| compound | space group | method | bulk modulus B_0 [GPa] |
|---|---|---|---|
| orthorhombic intermetallic Pd3Ir | #62 | ML-r2SCAN | 222 |
| orthorhombic NiZrS2 (nickel zirconium sulfide) | #62 | ML-r2SCAN | 114 |
| rhombohedral intermetallic TiBe | #166 | ML-r2SCAN | 124 |
| SrCN2 | Pnma | ML-r2SCAN | 57 |
| rhombohedral Na4Ni3Ti5O16 (sodium nickel titanium oxide) | #146 | ML-r²SCAN+U | 125 |
| monoclinic intermetallic Cd5Fe3 | #15 | ML-r2SCAN | 78 |
| hexagonal BRh3SiY | #187 | ML-r2SCAN | 205 |
| hexagonal intermetallic PdLa11 | #191 | ML-r2SCAN | 27 |
| Ni2Ge | P-62m | ML-PBEsol | 196 |
| orthorhombic Cl2Ni5O4 | #58 | ML-r2SCAN | 106 |
| orthorhombic intermetallic Ni2RuPt3 | #65 | ML-r2SCAN | 250 |
| monoclinic Lu2Br3 (lutetium bromide) | #12 | ML-r2SCAN | 20 |
| orthorhombic intermetallic MnIr4Sn3 | #47 | ML-r2SCAN | 196 |
| tetragonal intermetallic Fe2Cu | #129 | ML-r2SCAN | 164 |
| tetragonal Al5La2MnPd9Sn | #99 | ML-r2SCAN | 116 |
| Na2PdO3 | C2/m | ML-r2SCAN | 109 |
| CsInBi3Sb | Pnma | ML-r2SCAN | 18 |
| tetragonal AgCs2Ge3Sb | #123 | ML-r2SCAN | 18 |
| tetragonal CsO6SrWY | #131 | ML-r2SCAN | 139 |
| hexagonal Nb2InN (niobium indium nitride) | #194 | ML-r2SCAN | 177 |
| trigonal ordered K0.5Na0.5ZnAs | #164 | ML-r²SCAN+rVV10 | 41 |
| tetragonal Cr5LaPt2Rh6Zn3 | #119 | ML-r2SCAN | 161 |
| tetragonal GeIn2O | #141 | ML-r2SCAN | 72 |
| LiHgAs | F-43m | ML-r2SCAN | 51 |